Hf6Cr5Si7 (Pnma) / ML-r2SCAN meta-GGA / estimated VBM–CBM gap: 0.00 eV
NaTiGe2O6 (#14) / ML-HSE06 hybrid DFT / optical dielectric constant: 3.36